Formula, Method, Remark, Estimated optical band gap (Tauc) [eV]
amorphous Ba32Si30Ta31Al7 oxide, ML-r²SCAN with HSE06's shift, a learned potential made the glass; this method failed a lab check, 5.3
melt-quenched amorphous B0.38Nb0.35Ba0.27O1.715, ML-r²SCAN with HSE06's shift, a learned potential made the glass; this method failed a lab check, 4.6
melt-quenched amorphous zirconium oxynitride (N/(N+O) = 0.38), ML-r²SCAN with HSE06's shift, a learned potential made the glass; this method failed a lab check, 3.2
amorphous Se58Ti37B5 oxide, ML-r²SCAN with HSE06's shift, a learned potential made the glass; this method failed a lab check, 4.0